Surrogate-model predictions

- zinc-blende CdTe, Hf interstitial in the +3 charge state: ML-estimated HSE06 kinetic barrier to long-range diffusion 1.3 eV
- bixbyite Y2O3, Nb in interstitial configuration [+5]: estimated r2SCAN long-range migration barrier 2.05 eV
- hafnon (HfSiO4), Be_Si-Ti_Hf pair: ML-HSE06 neutral-state association energy 0.44 eV
- low quartz (SiO2), S_O substitution next to an extra, interstitial nitrogen atom: surrogate HSE06 binding energy associated with S_O(+1) + N_i(+1) → S_O–N_i(+2) 1.01 eV
- α-Al2O3, complex of substitutional C on the Al sublattice and a Mn_Al substitution: ML-predicted HSE06 complex binding energy, C_Al(0) + Mn_Al(-1) → C_Al–Mn_Al(-1) 1.09 eV
- silicon, Co at an interstitial site and Se on the Si sublattice on neighbouring sites: ML-HSE06 (remark: shallow levels aren't counted) E(+2/+1) − E_VBM 0.12 eV
- wurtzite GaN [P63mc], Mn on Ga's site next to Mn on Ga's site: ML-predicted HSE06 binding energy in the neutral charge state 0.56 eV
- HfZrO4 [Pc], first-neighbour pair formed by an extra Fe atom between lattice sites and the W-on-Hf substitution, an ordered alloy: ML-predicted HSE06 (remark: shallow levels aren't counted) ε(0/-1) referenced to the valence band edge 4.61 eV
- 4H-silicon carbide [#186], Ga at the Si position neighboring vanadium at the Si position: surrogate HSE06 binding energy (positive if they attract) (Ga_Si(-1) + vanadium_Si(-1) → Ga_Si–vanadium_Si(-2)) -0.48 eV
- fluorite CaF2, Sn on Ca's site next to Y on Ca's site: ML-estimated HSE06 binding energy, neutral complex from neutral partners 1.18 eV
- rutile TiO2, Sc occupying one Ti site next to the Ca-on-Ti substitution: ML-estimated HSE06 binding energy (positive if they attract) (between neutral defects) 0.4 eV
- monoclinic HfO2, K on Hf's site next to Sc on Hf's site: ML-HSE06 (remark: shallow levels aren't counted) energy of the -1/-2 transition above the valence band top 1.31 eV
- wurtzite AlN, complex of a chlorine atom at an interstitial site and interstitial nitrogen: surrogate HSE06 (remark: shallow levels aren't counted) energy of the +1/0 transition above the valence band top 1.86 eV
- tetragonal SrTiO3, 1NN complex of a single Li interstitial with O occupying one Ti site: surrogate HSE06 (remark: shallow levels aren't counted) thermodynamic +2/+1 level above the valence band 1.19 eV
- diamond, Cl_i interstitial beside Fe substituting for C: estimated HSE06 binding energy (positive if they attract) (Fe_C(-1) + Cl_i(-1) → Fe_C–Cl_i(-2)) 2.01 eV
- LaAlO3 [R-3c], +6 state of the W interstitial, rhombohedral: ML-r2SCAN activation energy for migration 3.69 eV